{"compound": "Imm2 Cu2SnTe3(010) on Fm-3m CdF2(110)", "method": "ML-r2SCAN+rVV10 with HSE06 band edges", "remark": "this method failed a lab check", "Φ_Bn [eV]": 0.72}
{"compound": "K5Nb(CN)8", "space_group": "I-4, #82", "method": "ML-r2SCAN", "CBM effective mass [m_e]": 3.4}
{"compound": "Ho2Ag4ZnRh", "space_group": "P-3m1, #164", "method": "ML-r2SCAN", "remark": "4f levels left out", "estimated VBM–CBM gap [eV]": 0.00}
{"compound": "Na4Al3GaSe8", "space_group": "Pcca, #54", "system": "(310) surface plane", "method": "ML-r2SCAN", "E_surf [J/m2]": 0.35}
{"compound": "Cr(110) on Si3N4(0001) (β-silicon nitride structure)", "method": "ML-r2SCAN+rVV10 with HSE06 band edges", "Φ_Bn [eV]": 3.53}
{"compound": "amorphous Zr70Ta18N7Ni5", "method": "ML-r2SCAN", "remark": "a learned potential made the glass", "ρ [g/cm3]": 8.14}
{"compound": "diamond(001) with a TiRe overlayer", "method": "ML-r2SCAN with HSE06 band edges", "remark": "this method failed a lab check", "Φ_Bn [eV]": 4.09}
{"compound": "V25O32", "space_group": "C2", "system": "(110) surface", "method": "ML-r2SCAN", "E_surf [J/m2]": 1.64}
{"compound": "fcc Ga", "system": "isolated Al solute atom", "method": "ML-r2SCAN", "solution energy relative to the elemental solute [eV]": 0.20}
{"compound": "Ti3Se2Al3", "space_group": "Immm, #71", "method": "ML-r2SCAN", "shear modulus μ [GPa]": 56}
{"compound": "Bi(0001)/Sr-terminated SrZrO3(101) stack", "method": "ML-r2SCAN+rVV10 with HSE06 band edges", "Φ_Bn [eV]": 2.92}
{"compound": "Bi2O3", "space_group": "Pccn, #56", "system": "substitutional Cl impurity at the O site", "method": "ML-HSE06", "remark": "further charges may be stable", "(+1/0) charge transition level above the VBM [eV]": 2.86}